Approximate values: calculated results with some random noise added.

With the approximate r2SCAN functional, the unrelaxed work of separation for a largely disordered RhZr gate electrode on a-HfO2 (remark: a learned potential made the glass) works out to about 4.0 J/m².
We consider a Nb3Pd gate electrode on a-HfSiO4 (remark: a learned potential made the glass), for which the approximate r2SCAN unrelaxed work of separation is 1.3 J/m².
The approximate r2SCAN+rVV10 functional places the unrelaxed work of separation for the 1L PtS2/Mg (0001) interface (remark: the sheet didn't stay whole) at about 1.17 J/m².
For the unrelaxed work of separation of the 1L MoSSe (S side down)/Rh (111) interface, approximate r2SCAN+rVV10 yields 1.4 J/m².
For SnTi on amorphous HfO2 (remark: a learned potential made the glass), we find the approximate r2SCAN unrelaxed work of separation to be 1.75 J/m².
